ML estimates for possibly hypothetical materials.

rhombohedral Tl₃Y₃HfS₈ [R-3m, No. 166], Hᵢ by ML-r²SCAN+rVV10 with HSE06 band edges (remark: further charges may be stable) → transition level above valence band (0/-1) 0.9 eV
Heusler ErAg₂In by ML-r²SCAN, quasi-harmonic to first order → mean linear thermal expansion at 300 K by r2SCAN 18 10⁻⁶/K